Surrogate-model predictions for known or invented materials (not simulated directly):

ML-r2SCAN gives Li2GaH5 in Cmcm, no. 63 an energy separation between the two highest valence bands of 0.17 eV.
ML-r2SCAN+rVV10 gives C2H9N4NaO3Se in P-1, no. 2 an energy separation between the two highest valence bands of 0.03 eV.
ML-r2SCAN+rVV10 gives Al2In2Mo3S14 in P-4m2, no. 115 an energy separation between the two highest valence bands of 0.00 eV.
ML-r2SCAN+rVV10 gives CsK3NaRhBr6 in P-1 an energy separation between the two highest valence bands of 0.02 eV.
ML-r2SCAN+rVV10 predicts that C8H17BrF2N3O2P in P-1, no. 2 has an energy separation between the two highest valence bands of 0.02 eV.
ML-r2SCAN+rVV10 gives K2AgNaCl4 in P2/m, no. 10 an energy separation between the two highest valence bands of 0.02 eV.
ML-r2SCAN gives Ba2Zn2(NbO4)2(TeO3) in P21/c an energy separation between the two highest valence bands of 0.00 eV.
ML-r2SCAN+rVV10 gives Cs2ZnCd4Hg6S12 in P21/c, no. 14 an energy separation between the two highest valence bands of 0.00 eV.
ML-r2SCAN+rVV10 gives Ge4H22Cl3O10Pr in Pmma, no. 51 an energy separation between the two highest valence bands of 0.00 eV.
ML-r2SCAN+rVV10 predicts that C15H15S2Cu2N3O3 in C2/c, no. 15 has an energy separation between the two highest valence bands of 0.00 eV.
ML-r2SCAN predicts that Li2AcReN4 in Pmn21, no. 31 has an energy separation between the two highest valence bands of 0.01 eV.
ML-r2SCAN+rVV10 gives Ba16GeO17 in P21/m an energy separation between the two highest valence bands of 0.21 eV.
ML-r2SCAN+rVV10 gives BaAgScSe3 in Cmcm, no. 63 an energy separation between the two highest valence bands of 0.03 eV.
ML-r2SCAN gives dipotassium peroxide in Immm, no. 71 an energy separation between the two highest valence bands of 0.27 eV.
ML-r2SCAN+rVV10 predicts that CaMo2O5(SeO3)2 in P-1 has an energy separation between the two highest valence bands of 0.13 eV.
ML-r2SCAN gives Nb4Ir5Sb5 in I-4, no. 82 an energy separation between the two highest valence bands of 0.01 eV.